Surrogate-model predictions

Im-3m Ra(100) on F-43m ZnS(110); ML-predicted r2SCAN+rVV10 (remark: this method failed a lab check: work of separation); work of separation: 0.7 J/m²
Pm-3m LaPd3(100) on I4/mcm Ta2Ni(110); ML-predicted r2SCAN+rVV10; work of separation: 4.47 J/m²
rock salt-structured NaF(001) with a Ta(110) overlayer; ML-predicted r2SCAN+rVV10 (remark: this method failed a lab check: a work of adhesion's change between two substrates); work of separation: 0.46 J/m²
Cmmm BiTi8O7(010) on Fm-3m SrS(100); ML-predicted r2SCAN+rVV10 (remark: this method failed a lab check: work of separation); work of separation: 0.69 J/m²
GaP(110)/K$_2$O(110) junction; ML-predicted r2SCAN+rVV10; work of separation: 1.07 J/m²
Ti(0001) on Al-ended AlB2(0001) (aluminium diboride structure); ML-predicted r2SCAN+rVV10 (remark: this method has passed no lab check, and failed one on pairs that react); work of separation: 4.19 J/m²
LaNi$_2$(111)/OsP$_2$(010) junction; ML-predicted r2SCAN+rVV10 (remark: this method failed a lab check: work of separation); work of separation: 2.93 J/m²
P6/mmm LaCu2(0001) on P63/m Sr3GaN3(0001); ML-predicted r2SCAN+rVV10 (remark: this method failed a lab check: work of separation); work of separation: 1.76 J/m²
I-43d Sc4C3(100) on Immm K2PtS2(001); ML-predicted r2SCAN+rVV10; work of separation: 1.3 J/m²
TiB$_2$(10$\bar{1}$2)/Pt$_2$Ge(10$\bar{1}$0) junction; ML-predicted r2SCAN+rVV10; work of separation: 4.13 J/m²
P42/nmc ZrO2(001) on R-3m NaHF2(01-12); ML-predicted r2SCAN+rVV10; work of separation: 0.64 J/m²
Ru(10$\bar{1}$1)/TaC(100) junction; ML-predicted r2SCAN+rVV10; work of separation: 3.67 J/m²
TaNi$_3$(001)/In$_2$Ge$_2$O$_7$(010) junction; ML-predicted r2SCAN+rVV10 (remark: this method failed a lab check: work of separation); work of separation: 2.11 J/m²
Pnma CaZrO3(001) on P4mm BaTiO3(100); ML-predicted r2SCAN+rVV10; work of separation: 1.6 J/m²
Ta$_6$S(001)/ZrCoBi(110) junction; ML-predicted r2SCAN+rVV10 (remark: this method failed a lab check: work of separation); work of separation: 3.17 J/m²
C49-structured ZrSi$_2$(001) with a Nb(110) overlayer; ML-predicted r2SCAN+rVV10 (remark: this method has passed no lab check, and failed one on pairs that react); work of separation: 3.58 J/m²
PtAl(111)/Ta(110) junction; ML-predicted r2SCAN+rVV10; work of separation: 4.35 J/m²
Na$_3$P(0001)/CsO(010) junction; ML-predicted r2SCAN+rVV10; work of separation: 0.48 J/m²
VTc(110)/HfSi$_2$(010) junction; ML-predicted r2SCAN+rVV10; work of separation: 4.83 J/m²
I4/mmm Pa(110) on P21/c Co2Al9(101); ML-predicted r2SCAN+rVV10; work of separation: 3.88 J/m²
PdAs$_2$(100)/hexagonal NbN(10$\bar{1}$2) junction; ML-predicted r2SCAN+rVV10; work of separation: 3.27 J/m²
P42/mnm TiO2(100) on P4/nmm NdOBr(001); ML-predicted r2SCAN+rVV10; work of separation: 0.24 J/m²
Pm-3m HfRu(100) on P213 OsSi(100); ML-predicted r2SCAN+rVV10 (remark: this method failed a lab check: work of separation); work of separation: 5.6 J/m²
Tm(10$\bar{1}$0)/Ba$_2$ZrS$_4$(001) junction; ML-predicted r2SCAN+rVV10 (remark: this method failed a lab check: work of separation); work of separation: 1.32 J/m²
TaRu(111)/Bi$_2$OS$_2$(001) junction; ML-predicted r2SCAN+rVV10 (remark: this method failed a lab check: work of separation); work of separation: 2.5 J/m²
Ti$_3$AlN(111)/Na$_2$Te(110) junction; ML-predicted r2SCAN+rVV10 (remark: this method failed a lab check: work of separation); work of separation: 1.02 J/m²
Ni$_2$In$_3$(10$\bar{1}$0)/AlAs(110) junction; ML-predicted r2SCAN+rVV10 (remark: this method failed a lab check: work of separation); work of separation: 1.39 J/m²
BiAlO$_3$(11$\bar{2}$0)/Rb$_2$PtS$_2$(001) junction; ML-predicted r2SCAN+rVV10; work of separation: 0.87 J/m²
SrHg(110)/Ca$_3$GeO(121) junction; ML-predicted r2SCAN+rVV10 (remark: this method failed a lab check: work of separation); work of separation: 0.95 J/m²
BiInO$_3$(110)/Nb$_2$Se$_9$(001) junction; ML-predicted r2SCAN+rVV10; work of separation: 0.59 J/m²
Cmcm Hf3AlN(010) on P63mc ZnO(0001)A; ML-predicted r2SCAN+rVV10 (remark: this method failed a lab check: work of separation); work of separation: 3.94 J/m²
Sr$_2$B$_2$O$_5$(001)/BaCu$_2$S$_2$(100) junction; ML-predicted r2SCAN+rVV10; work of separation: 1.16 J/m²